A fitted model's guesses

| crystal | symmetry | system | method | remark | result |
|---|---|---|---|---|---|
| orthorhombic Th4GaSn3 | Pmm2 | - | ML-r2SCAN | - | incompressibility 82 GPa |
| tetragonal AcBi2O4I | P4/mmm | calculated at 300 K | ML-r2SCAN | - | isotopically pure lattice thermal conductivity 4.5 W/mK |
| bilayer HgMgAsBr | - | - | ML-r2SCAN+rVV10 | this method failed a lab check | work of separation 0.296 J m⁻² |
| Cd3HgS4 | I-42m | - | ML-r2SCAN, without spin-orbit coupling, over all directions | - | electron band mass 0.131 mₑ |